According to ML-r2SCAN+rVV10, BiOBr monolayer/Ir(111) has a work per unit area to rigidly separate the interface of 0.4 J/m². According to ML-r²SCAN, a (001)-oriented surface of monoclinic Li₂CaPrZrCl₁₁ (P2₁, monoclinic) (remark: 4f levels left out) has an ionization potential of 8.3 eV. According to ML-r2SCAN+D4, a (101̄)-oriented surface of monoclinic GaCu (Pm, monoclinic) has a work function of 4.4 eV. At the ML-HSE06 level, a (101̄4)-oriented surface of rhombohedral Ba₂Be₂TiO₆ (R3̄m, rhombohedral) (from the bulk band edges) shows an ionization potential of 5.6 eV. According to ML-r2SCAN with hybrid band edges, the Ca₀.₆Hf₀.₄O₁.₄/Si insulator-semiconductor interface (remark: a learned potential made the glass; this method failed a lab check) has a conduction band discontinuity (Ca₀.₆Hf₀.₄O₁.₄ relative to Si) of 1.5 eV. At the ML-r²SCAN level, trigonal Sr₂ZnP₂ (P3m1, trigonal) shows a static ε_r of 17. At the ML-r2SCAN+rVV10 with HSE06 band edges level, the MnSe(100)/MgSe(100) heterointerface shows a band offset VBM(MnSe) − VBM(MgSe) of 0.9 eV. At the ML-r2SCAN+rVV10 with HSE06 band edges level, TiN(100) deposited on hexagonal BN(0001), lattice match 2 (remark: this method failed a lab check) shows an n-type barrier height of 1.2 eV. At the ML-r²SCAN level, Sr3Mn2H2O5 (Immm) shows a modulus of rigidity (G) of 64 GPa. At the ML-r²SCAN level, CuAl on InGaAs₂(110) shows an interfacial energy per unit area (γ_int) of 1.0 J/m². According to ML-r2SCAN with HSE06 band edges, Sc5Si3 on ZnTe(001) (remark: this method failed a lab check) has an n-type barrier height of 1.0 eV. At the ML-r2SCAN+rVV10 with HSE06 band edges level, the tetragonal PbTiO₃(210)/BaMgF₄(010) heterointerface shows a band offset VBM(PbTiO₃) − VBM(BaMgF₄) of 4.4 eV. According to ML-r2SCAN+rVV10 with HSE06 band edges, SnSe monolayer/Sn(101) (remark: this method failed a lab check) has an n-type barrier height of 0.7 eV. At the ML-r²SCAN level, orthorhombic Na₂AgAlP₂ (Cmce, orthorhombic) (temperature: 300) shows a κ_L (avg., isotopically pure, 300 K, r2SCAN-BTE) of 1.4 W/m·K. At the ML-r²SCAN level, monoclinic GdGaO₃ (P2₁/c, monoclinic) shows a conduction-band effective mass of 0.4 m₀. According to ML-HSE06, Zr2CoP (Amm2) has a predicted E_gap of 0.0 eV. At the ML-HSE06 + spin-orbit coupling level, the InAlN (In content 37.5%)/InGaN (In content 6.25%) interface, (0001) orientation, at the in-plane lattice constant of GaN (remark: this method failed a lab check) shows a band offset CBM(In₀.₀₆₂₅Ga₀.₉₃₇₅N) − CBM(In₀.₃₇₅Al₀.₆₂₅N) of 0.2 eV. According to ML-r2SCAN+rVV10, HfRu(110)/hexagonal CdS(0001)A (remark: this method failed a lab check) has a work per unit area to separate the interface into two free surfaces of 2.3 J/m². At the ML-r²SCAN level, amorphous Si81Sr9Ta5Ti5 oxide (remark: a learned potential made the glass) shows an energy of formation of -3.0 eV/atom. According to ML-r2SCAN+rVV10 with HSE06 band edges, the SnSe₂(0001)/hexagonal Si₃N₄(0001) heterointerface has a band offset VBM(SnSe₂) − VBM(Si₃N₄) of -0.1 eV. At the ML-r²SCAN level, Tl2CrO4 (P-3m1) shows a conduction-band effective mass of 3 m₀. At the ML-HSE06 level, Va_Mg in monoclinic Mg₂HgS₃ (Cc, monoclinic) (remark: further charges may be stable) shows a (0/-1) level relative to the valence band maximum of 1.3 eV. According to ML-r2SCAN with HSE06's shift, Ge₄₈Se₂₂Si₂₄Te₆ glass (remark: a learned potential made the glass; this method failed a lab check) has a predicted Tauc band gap of 0.7 eV. At the ML-r2SCAN+rVV10 level, Ge₁₉S₁₀Se₄₂Te₂₉ glass (remark: a learned potential made the glass) shows a formation energy E_f of -0.1 eV/atom.